BaZr0.25Ti0.75O3/YSc0.5Lu0.5O3 on Sr0.5Pb0.5HfO3(001) was studied in an ML model of a dielectric-dependent hybrid with spin–orbit coupling (remark: this method failed a lab check), where its CBM of YSc₀.₅Lu₀.₅O₃ relative to BaZr₀.₂₅Ti₀.₇₅O₃ equals 3.29 eV.

Within an ML model of a dielectric-dependent hybrid with spin–orbit coupling, a β-Ga₀.₅Al₁.₅O₃/β-Ga₀.₇₅Al₁.₂₅O₃ heterostructure, pseudomorphic on β-AlIn₀.₅Ga₀.₅O₃(001) (remark: this method failed a lab check) is found to have a CBM of β-Al₁.₂₅Ga₀.₇₅O₃ relative to β-Al₁.₅Ga₀.₅O₃ of -0.17 eV.